Surrogate-model predictions for real and hypothetical materials

MnFePt<sub>3</sub> [C2/c] | ML-r2SCAN meta-GGA | bare plasma frequency ω<sub>pl</sub>: 3.17 eV
Cu<sub>2</sub>InGeO<sub>4</sub> [P-3m1] | ML-r2SCAN meta-GGA | low-frequency dielectric constant: 9.8
Y(HCO2)3 [R3m], C migration by the interstitial mechanism, charge: 2, path: the easiest | ML-HSE06 on a learned potential's paths | E<sub>m</sub>: 0.76 eV
KCo<sub>5</sub>Si<sub>3</sub> [Cmcm], (130) surface | ML-DFT (PBEsol) | work function: 3.77 eV